{"compound": "a-Al–La–O–N (42.6 at.% Al, 5.8 at.% La, 9.8 at.% O and 41.8 at.% N)", "method": "ML-r²SCAN with HSE06's shift", "remark": "a learned potential made the glass; this method failed a lab check", "predicted Tauc-plot optical bandgap [eV]": 3.95}
{"compound": "Nb1 Y2", "space_group": "P63/mmc", "method": "ML-r2SCAN meta-GGA", "remark": "without LO-TO splitting", "highest optical phonon frequency at Γ [cm-1]": 180}